a-Ge6P25Te40Se29 (at.%) by ML-r2SCAN+rVV10 (remark: a learned potential made the glass) => formation energy per atom (E_form) 0.1 eV atom⁻¹
a-(HfO2)0.477(PbO)0.386(Al2O3)0.136 by ML-r2SCAN+rVV10 (remark: a learned potential made the glass) => formation energy per atom (E_form) -2.9 eV atom⁻¹
a-B48N35Si17 (2.027 g/cc) by ML-r2SCAN+rVV10 (remark: a learned potential made the glass) => formation energy per atom (E_form) -0.5 eV atom⁻¹
Al39W32Zn29 metallic glass (at.%) by ML-r2SCAN (remark: a learned potential made the glass) => formation energy per atom (E_form) 0.1 eV atom⁻¹
amorphous P76Ga18Hf6 oxide by ML-r2SCAN+rVV10 (remark: a learned potential made the glass) => formation energy per atom (E_form) -2.4 eV atom⁻¹
amorphous In75Si4Te5S16 by ML-r2SCAN+rVV10 (remark: a learned potential made the glass) => formation energy per atom (E_form) -0.1 eV atom⁻¹
Fe47Ga20Si33 metallic glass (at.%) by ML-r2SCAN (remark: a learned potential made the glass) => formation energy per atom (E_form) 0.0 eV atom⁻¹
a-(Sc2O3)0.25(MgO)0.425(HfO2)0.325 by ML-r2SCAN+rVV10 (remark: a learned potential made the glass) => formation energy per atom (E_form) -3.5 eV atom⁻¹